About these data: all values are estimated by a machine-learned model of the named method and are neither calculated nor measured. Some random noise has been added.

We consider V(110) bonded to Zr-ended 211 MAX-type Zr2SnC(0001) with Cl at 9.2 atoms per nm² in between (remark: this method has passed no lab check, and failed one on pairs that react), for which the ML-estimated r2SCAN+rVV10 relaxed work of separation is 0.4 J/m2.
For the interface between Ir(111) and rhombohedral MoB2-type MoB2(01-12) containing an amount of F equivalent to 0.79 ML (remark: not checked against measurements), ML-estimated r2SCAN gives the work of separation (relaxed, with the impurity staying on whichever surface gives the lower energy) as 0.2 J/m².
The short answer is that the ML-estimated r2SCAN+rVV10 impurity-modified work of separation for a film of Pd(111) on Pt-ended PtCoO2(0001) (delafossite structure) with O at a coverage of 0.43 ML at the interface (remark: this method has passed no lab check, and failed one on pairs that react) is about 3.26 J/m².
For reference, the ML-estimated r2SCAN+rVV10 film-substrate work of separation (including relaxation, with the impurity remaining on the surface where it is more stable) for Al(111) bonded to AlF3(01-12) (rhombohedral trifluoride structure) with F at a dose of 6.2e14 cm^-2 in between (remark: this method failed a lab check: a work of adhesion's change between two substrates) is about 1.3 J/m2.
Density functional theory with ML-estimated r2SCAN+rVV10 puts the work of adhesion (energy per area to part the interface into relaxed surfaces, leaving the impurity where the energy is lower) for Ti-ended Ti2AlC(0001) (211 MAX structure) coated with Ca(111), with 7.2 atoms of C per square nanometre at the boundary (remark: this method has passed no lab check, and failed one on pairs that react) at 3.13 J/m2.
In the case of Tl(0001) on W2C(101) (ζ-Fe2N structure) with S at an areal density of 4.7 nm^-2 between them (remark: not checked against measurements), the film-substrate work of separation (including relaxation, with the impurity remaining on the surface where it is more stable) from ML-estimated r2SCAN is 0.8 J/m2.
Next is In2O3(110) (bixbyite structure) coated with Sc(0001), with 1.0e15 B atoms per square centimetre at the boundary (remark: this method failed a lab check: a work of adhesion's change between two substrates), where ML-estimated r2SCAN+rVV10 puts the relaxed work of separation at about 4.45 J/m2.
Within the ML-estimated r2SCAN approximation, the work of separation for the Sn(100)/HfSi2(111) (C49 structure) interface after the addition of a sheet density of 3.5e14 O atoms per cm² (remark: not checked against measurements) takes the value about 0.5 J/m2.
As for In(101)/Ta2O5(111) (B-type pentoxide structure) with 9.0e14 S atoms per square centimetre between film and substrate (remark: this method failed a lab check: a work of adhesion's change between two substrates), the impurity-modified work of separation with ML-estimated r2SCAN+rVV10 comes out at 0.4 J/m2.
ML-estimated r2SCAN | the interface between TiN(001) and WB(112) (α-MoB structure) containing Al impurities at 2.6e14 cm⁻² (remark: not checked against measurements) | work of separation after relaxation | 0.83 J/m²
If ML-estimated r2SCAN+rVV10 is used for an interface holding 9.8 B atoms per square nanometre between Ag(111) and TiSi-ended Mn5Si3-type Ti5Si3(10-11) (remark: this method has passed no lab check, and failed one on pairs that react), the resulting relaxed work of separation (impurity left on the energetically preferred surface) is 2.0 J/m2.
For AgMg(110) in contact with MoB(112) (α-MoB structure) across an interface containing Cl at a dose of 2.6e14 cm^-2 (remark: this method has passed no lab check, and failed one on pairs that react), the ML-estimated r2SCAN+rVV10 relaxed separation work is about 1.6 J/m².
The interfacial work of separation (both surfaces relaxed, impurity retained by the one that binds it more strongly) that ML-estimated r2SCAN assigns to the CuAu(101)/4H-type SiC(10-10) interface with H at an areal density of 4.0 nm^-2 (remark: not checked against measurements) is 1.0 J/m².
